Approximate values from a learned model for known or invented materials (not calculations).

We ran ML-r2SCAN on SrSe$_{2}$SnSb (P4/nmm) and found that its ρλ is 27.8 ×10⁻¹⁶ Ω m².
When Mg$_{4}$Sr$_{3}$Ge$_{4}$ (Immm) is calculated with ML-r2SCAN, the ρλ is 158 ×10⁻¹⁶ Ω m².
When AgNp$_{6}$Br$_{10}$ (P$\bar{1}$) is calculated with ML-r²SCAN+rVV10, the ρλ is 126 ×10⁻¹⁶ Ω m².
We ran ML-r2SCAN on ZrPdAs$_{2}$ (P4/nmm) and found that its ρλ is 16.7 ×10⁻¹⁶ Ω m².
When SmCuIn (P-62m) is calculated with ML-r2SCAN, the ρλ is 21.0 ×10⁻¹⁶ Ω m².
We ran ML-r2SCAN on Fe$_{2}$MgCu (P4/mmm) and found that its ρλ is 10.3 ×10⁻¹⁶ Ω m².
We ran ML-r2SCAN on Nb$_{12}$V$_{9}$Ni$_{9}$Au$_{4}$ (Im$\bar{3}$) and found that its ρλ is 23.2 ×10⁻¹⁶ Ω m².
When Zr$_{2}$Ir$_{3}$Fe (R$\bar{3}$m) is calculated with ML-r2SCAN, the ρλ is 15.4 ×10⁻¹⁶ Ω m².
When Sr$_{3}$AuO (Pm$\bar{3}$m) is calculated with ML-r2SCAN, the ρλ is 22.3 ×10⁻¹⁶ Ω m².
When CaAg4Zn2Al (R-3m) is calculated with ML-r2SCAN, the ρλ is 11.3 ×10⁻¹⁶ Ω m².
When Ru$_{3}$ZnAl$_{5}$ (Fdd2) is calculated with ML-r2SCAN, the ρλ is 29.6 ×10⁻¹⁶ Ω m².
We ran ML-r2SCAN on Ca$_{2}$Ni$_{2}$Al (Cmc2$_{1}$) and found that its ρλ is 19.0 ×10⁻¹⁶ Ω m².
When Ca6FeSnPdRh2 (Immm) is calculated with ML-r2SCAN, the ρλ is 37.7 ×10⁻¹⁶ Ω m².
When SrRh3Sn2 (P6/mmm) is calculated with ML-r2SCAN, the ρλ is 17.2 ×10⁻¹⁶ Ω m².
When YMgGe (I4/mmm) is calculated with ML-r2SCAN, the ρλ is 30.2 ×10⁻¹⁶ Ω m².
We ran ML-r²SCAN+rVV10 on Ca$_{8}$Au$_{2}$Bi (C2/m) and found that its ρλ is 35.9 ×10⁻¹⁶ Ω m².